These calculated values have been blurred a little, so none is exact

We ran approximate HSE on the (Vac(Si) + Vac(Si)) complex in 4H-silicon carbide (remark: v_Si–v_Si(0) can rearrange into a lower defect; v_Si–v_Si(-1) can rearrange into a lower defect; the host may rearrange around v_Si–v_Si(-1)) and found that its acceptor level (0/-1) above E_v is 1.8 eV.

When the (Vac(O) + Vac(Si)) complex in alpha-quartz silica is calculated with approximate HSE (remark: v_O–v_Si(-2) may not be converged), the double acceptor level (-1/-2) above E_v is 3.83 eV.

We ran approximate HSE on W on Mo's site next to a vacancy of Mo in 2H-MoS2 [P63/mmc] (remark: W_Mo–v_Mo(-3) may not be converged) and found that its triple acceptor level (-2/-3) above E_v is 1.22 eV.

We ran approximate HSE on the (O(C) + O(C)) complex in diamond (carbon) and found that its acceptor level (0/-1) above E_v is 4.36 eV.

We ran approximate HSE on the (Al(Si) + B(Si)) complex in beta-silicon nitride [P63/m, #176] and found that its acceptor level (0/-1) above E_v is 0.84 eV.

We ran approximate HSE on the (Vac(Ga) + H(i)) complex in monoclinic InGaZnO4 (IGZO) [P2/m, #10] (atomically ordered alloy) (remark: the host may rearrange around v_Ga–H_i(+1)) and found that its transition level (+1/-2) above E_v is 1.32 eV.

When the (Al(Si) + P(Si)) complex in tetragonal HfSiO4 (hafnium silicate) [I41/amd, #141] is calculated with approximate HSE (remark: Al_Si–P_Si(-2) has rearranged away from the named sites), the transition level (0/-2) above E_v is 6.15 eV.

When the (Y(Al) + Vac(N)) complex in wurtzite aluminum nitride [P63mc, #186] is calculated with approximate HSE, the donor level (+1/0) above E_v is 3.78 eV.

When C on O's site next to C on O's site in β-Ga2O3 [C2/m] is calculated with approximate HSE (remark: C_O–C_O(+6) may not be converged; C_O–C_O(+4) may not be converged; the host may rearrange around C_O–C_O(+4); the host may rearrange around C_O–C_O(+6)), the transition level (+6/+4) above E_v is 0.42 eV.

We ran approximate HSE on the (Al(La) + Vac(O)) complex in hexagonal lanthanum oxide and found that its double donor level (+2/+1) above E_v is 4 eV.

We ran approximate HSE on the (Be(In) + P(In)) complex in ZB indium phosphide and found that its acceptor level (0/-1) above E_v is 1.98 eV.

When the (Li(Ga) + Zn(Ga)) complex in wurtzite gallium nitride [P63mc, #186] is calculated with approximate HSE, the double acceptor level (-1/-2) above E_v is 1.1 eV.